Learned estimates of DFT results for real and hypothetical materials (not calculations)

Sn2O(SO4) (space group P-421c), Si on O's site, in the growth that favours it most by ML-r²SCAN with HSE06 band edges (remark: further charges may be stable) -> ΔH_f (E_F = E_VBM + E_g/2) 5.9 eV
Sr3Ca3Sn2O8 (space group P-4m2) by ML-HSE06 -> estimated bandgap energy 1.5 eV
KCuCl2F (space group P2_1/m) by ML-r²SCAN+rVV10 -> hole eff. mass 4 m₀
CuNP (space group P2_1), (001) surface plane, from the bulk band edges by ML-HSE06 -> ionization potential (IP) 5.5 eV
Sr9V2Te3O22 (space group Pnma) by ML-r²SCAN -> conduction-band effective mass 3 m₀
Ba4MgBeP2Rh5 (space group P4mm) by ML-r²SCAN (remark: without LO-TO splitting) -> highest Γ-point phonon frequency 464 cm-1
Pt(111) coating on CeO2(111) by ML-r²SCAN+rVV10 with HSE06 band edges -> n-SBH 1.0 eV
Cd(0001) coating on LaAlO3(11−20) by ML-r²SCAN+rVV10 (remark: this method failed a lab check) -> interface separation energy 0.6 J/m²
amorphous Co32P29B30Sc9 by ML-r²SCAN (remark: a learned potential made the glass) -> mass density 5.3 g/cm^3
BeO (space group P6_3mc), H interstitial defect (H_i) by an ML model of the study of a defect (r²SCAN, against HSE06's band edges) (remark: further charges may be stable) -> ΔH_f of the defect at E_F = E_VBM + E_g/2 in its most favorable growth limit 3.8 eV
Al0.25Ga0.75N/Mg0.1875Zn0.8125O, coherently strained to (0001)-oriented HgO by ML-HSE06+SOC (remark: this method failed a lab check) -> hole barrier from Al0.25Ga0.75N into Mg0.1875Zn0.8125O 0.1 eV
AlAs0.4375Sb0.5625/In0.8125Al0.1875As0.4375P0.5625, coherently strained to (001)-oriented InP by ML-HSE06+SOC (remark: this method failed a lab check) -> hole barrier from AlAs0.4375Sb0.5625 into In0.8125Al0.1875As0.4375P0.5625 0.4 eV
Sr2NCl (space group R-3m) by ML-r²SCAN+rVV10 (remark: without LO-TO splitting) -> highest Γ-point phonon frequency 395 cm-1
AgIn2PSe2 (space group I-4m2), F on Se's site by ML-HSE06 (remark: further charges may be stable) -> (+/0) defect level above the top of the valence band 0.9 eV
WRu3 (space group P6_3/mmc), neutral W monovacancy (VW), W-rich by ML-r²SCAN -> E_f 3.2 eV
Sn/AlGaN2(0001) interface by ML-r²SCAN with HSE06 band edges (remark: this method failed a lab check) -> n-SBH 1.6 eV
amorphous Te50Ti29Se21 by ML-r²SCAN with HSE06's shift (remark: a learned potential made the glass; this method failed a lab check) -> estimated Tauc gap 1.1 eV
Sr3SiO (space group Pnma), native Si interstitial (Si_i), at the allowed chemical potentials that minimize its formation energy by ML-r²SCAN with HSE06 band edges (remark: further charges may be stable) -> ΔH_f (E_F = E_VBM + E_g/2) 2.3 eV
ScTaNi2Sb2 (space group Pmn2_1) by ML-r²SCAN -> compression modulus 132 GPa
LiGeB3 (space group Pa-3), B monovacancy (VB), at the allowed chemical potentials that minimize its formation energy by ML-r²SCAN with HSE06 band edges (remark: further charges may be stable) -> ΔH_f (E_F = E_VBM + E_g/2) 2.6 eV
Hf3NiAu3 (space group C2/m) by ML-r²SCAN -> intrinsic resistivity at 300 K 55 micro-ohm cm
BaHfF6 (space group Cmme), F vacancy by ML-DD-RSH-CAM (remark: further charges may be stable) -> (+/0) defect level above the top of the valence band 9.0 eV
SrTiO3/BiGa0.5In0.5O3, coherently strained to (001)-oriented LaAlO3 by an ML model of a dielectric-dependent hybrid+SOC (remark: this method failed a lab check) -> hole barrier from SrTiO3 into BiGa0.5In0.5O3 -0.9 eV
LaZnPO (space group P4/nmm), F on O's site by ML-HSE06 (remark: further charges may be stable) -> (+/0) defect level above the top of the valence band 1.5 eV